Estimates, from a fitted model

# ML-estimated band gap [eV]; ML-estimated formation energy [eV/atom]; ML-estimated dielectric constant
PdHgGeSe<sub>4</sub> 1.33, -0.33, 17
KRhO2 (R-3m) 1.86, -1.3, 10
LiIn<sub>3</sub>Te<sub>5</sub> 1.39, -0.55, 11
Sr<sub>3</sub>S<sub>4</sub> 2.61, -2.1, 11
KMg₂AlCl₂O₃ 7.16, -2.8, 5.7
Cu<sub>2</sub>ZnSn<sub>0.14</sub>Ge<sub>0.86</sub>S<sub>4</sub> 2.02, -0.58, 10
Ba<sub>4</sub>In<sub>1.6</sub>Ga<sub>0.4</sub>S<sub>5</sub>Te<sub>2</sub> 2.30, -1.8, 13
Cs<sub>2</sub>Al<sub>3</sub>AgSe<sub>6</sub> 2.85, -1.2, 7.7
Cu<sub>3</sub>In<sub>3</sub>Hg<sub>2</sub>Se<sub>8</sub> (F-43m, cubic) 0.71, -0.44, 15
Cu<sub>2</sub>NiGeS<sub>4</sub> 1.44, -0.44, 13
KYZnSe<sub>3</sub> (Cmcm, orthorhombic) 2.53, -1.6, 12
PdSe<sub>2</sub>S<sub>0.3</sub>O<sub>5.7</sub> 2.29, -0.9, 7.0
TaHO<sub>3</sub> 4.10, -2.5, 48
EuS<sub>3</sub>Br<sub>3</sub>O<sub>15</sub> 3.36, -1.2, 6.8
Li0.05Sr0.95BNO (P21/c) 4.24, -2.2, 10